Formula; Symmetry; Method; cv at 298 K [J/g·K]
orthorhombic zinc difluoride; Pbcn; ML-r²SCAN+rVV10; 0.62
rhombohedral Mn3 O8 Pd1; R-3m; ML-r²SCAN+U+rVV10; 0.51
orthorhombic Cs1 Ge1 K1 Te4; Fmm2; ML-r²SCAN+rVV10; 0.23
BaB2S2O4F12; P-1; ML-r²SCAN+U+rVV10; 0.68
Cs2O2H2SeBr4; Cmc21; ML-r²SCAN; 0.33
triclinic Ca17 Ge2 N16 Ti2; P-1; ML-r²SCAN; 0.66
monoclinic Cr1 Ga1 Mo2 O8; Cm; ML-r²SCAN+U; 0.49
trigonal S1 Sr3 Te2; P-3m1; ML-r²SCAN+rVV10; 0.27
monoclinic B1 Mo1 Ni1; P2; ML-r²SCAN; 0.37
orthorhombic As3 Ba1 La3 S1; Cmcm; ML-r²SCAN; 0.24
monoclinic O11 Pr2 Te4; C2/c; ML-r²SCAN; 0.35
monoclinic Cd1 Ga4 O1 Sb4 Se6 Ti4; C2/c; ML-r²SCAN+rVV10; 0.30
trigonal B1 O6 Pt2; P-31m; ML-r²SCAN+U; 0.30
rhombohedral Bi3 Sn1; R-3m; ML-r²SCAN; 0.13
Li8RuO6; R-3; ML-r²SCAN; 1.0
ZnHf2GaO6; P1; ML-r²SCAN+U; 0.34
triclinic Cd1 O2 Te11 Zn10; P-1; ML-r²SCAN; 0.26
rhombohedral Si4 Y1; R-3; ML-r²SCAN; 0.53
Sb8Te8S7O7; P-1; ML-r²SCAN+rVV10; 0.29
orthorhombic Gd2 O6 Ru1; P2_12_12_1; ML-r²SCAN; 0.34
monoclinic Co1 Ni1 O11 Sb2 Ti3; Cm; ML-r²SCAN+U; 0.50
Ag2SiSO6; R3; ML-r²SCAN; 0.45
GdAsO4; I41/amd; ML-r²SCAN; 0.37
cubic ordered ZnTe0.875S0.125; F-43m; ML-r²SCAN; 0.26